These calculated values have been blurred a little, so none is exact

formula	symmetry	case	theory	remark	result
monoclinic zirconium(IV) oxide	P2₁/c, No. 14	vacancy-Mg pair (V_{O}–Mg_{Zr})	approximate DFT-HSE06	the host may rearrange around Mg_Zr–v_O(+2)	complex binding energy (Mg_{Zr}× + V_{O}•• → (Mg_{Zr}-V_{O})••, > 0 is attractive) 0.95 eV
ordered Hf₀.₅Zr₀.₅O₂	Pc, No. 7	N-Mg pair (N_{O}–Mg_{Hf}), an ordered alloy	approximate DFT-HSE06	the host may rearrange around N_O(+5); N_O(+5) may not be converged	complex binding energy (Mg_{Hf}′′ + N_{O}••••• → (Mg_{Hf}-N_{O})•••, > 0 is attractive) 3.06 eV
cubic Sc2O3	Ia-3	Zr on Sc's site next to a vacancy of Sc	approximate DFT-HSE06	-	complex binding energy (E_F at midgap, > 0 is attractive) 0.92 eV
alpha-quartz germanium(IV) oxide	-	vacancy-N pair (V_{O}–N_{O})	approximate DFT-HSE06	N_O–v_O(-1) has rearranged away from the named sites	complex binding energy (N_{O}′ + V_{O}× → (N_{O}-V_{O})′, > 0 is attractive) 0.52 eV
wurtzite AlN	P63mc	C on N's site next to Ti on Al's site	approximate DFT-HSE06	-	complex binding energy (C_{N}× + Ti_{Al}• → (C_{N}-Ti_{Al})•, > 0 is attractive) 0.42 eV
ferroelectric orthorhombic hafnium(IV) oxide	-	Si-N pair (Si_{Hf}–N_{O})	approximate DFT-HSE06	-	complex binding energy (N_{O}• + Si_{Hf}× → (N_{O}-Si_{Hf})•, > 0 is attractive) 1.47 eV
anatase (titanium(IV) oxide)	-	vacancy-Nb pair (V_{Ti}–Nb_{Ti})	approximate DFT-HSE06	the host may rearrange around Nb_Ti–v_Ti(+2); the host may rearrange around v_Ti(0)	complex binding energy (Fermi level at the host's own trapped hole's level, > 0 is attractive) 0.78 eV
low quartz (silicon(IV) oxide)	-	Sn-P pair (Sn_{Si}–P_{Si})	approximate DFT-HSE06	-	complex binding energy (neutral pair from neutral constituents, > 0 is attractive) 1.33 eV